Surrogate-model predictions

monoclinic MoTe$_2$ (001)/cubic C (100) interface / ML-predicted r2SCAN+rVV10 (remark: this method failed a lab check: work of separation) / W$_{sep}$ 0.9 J m⁻²
LuPd (100)/ZrB$_2$ (10-11) interface / ML-predicted r2SCAN+rVV10 / W$_{sep}$ 3 J m⁻²
Fe$_3$Al (110)/Ba$_3$Nb$_2$O$_8$ (01-12) interface / ML-predicted r2SCAN+rVV10 (remark: this method failed a lab check: work of separation) / W$_{sep}$ 1.1 J m⁻²
In (101)/Y$_5$Ge$_3$ (0001) interface / ML-predicted r2SCAN+rVV10 / W$_{sep}$ 2.2 J m⁻²